Learned estimates of DFT results for materials that may not exist (not simulated directly)

ML-r2SCAN on a learned potential's paths predicts that Au_i diffusion in Mn-Pd-Au compound Mn3Pd3Au2 [Pmmm, No. 47] (path: the easiest) has an Em of 0.34 eV.
ML-r2SCAN predicts that Mg4In [I4/mmm] has an ωp of 7.66 eV.
ML-HSE06+SOC gives Hg0.3125Zn0.375Cd0.3125Se/In0.6875Al0.3125As on In0.9375Ga0.0625As(110) (remark: this method failed a lab check) an Ev(first layer) - Ev(second layer) of -0.45 eV.
ML-r2SCAN+rVV10 predicts that the (103) surface of Y-Ni-Ga compound Y3NiGa2 [Pnma, No. 62] has an electron work function of 3.45 eV.
ML-r2SCAN+rVV10 predicts that the Rb-Na-Pd-Bi compound RbNaPdBi2 [Cmcm, No. 63] has an electron effective mass of 0.36 mₑ.
ML-r2SCAN gives Cr3Si5B [Pmmm, No. 47] a ρ(300 K) of 36.2 μΩ-cm.
ML-HSE06+SOC predicts that the In0.5Ga0.5As0.9375Sb0.0625/InAs heterojunction on a (110) InAs substrate (remark: this method failed a lab check) has an Ev(first layer) - Ev(second layer) of 0.18 eV.
ML-r2SCAN+rVV10 predicts that the barium cadmium fluoride BaCd2F6 [C2/c, No. 15] has a formation energy per atom of -3.06 eV atom⁻¹.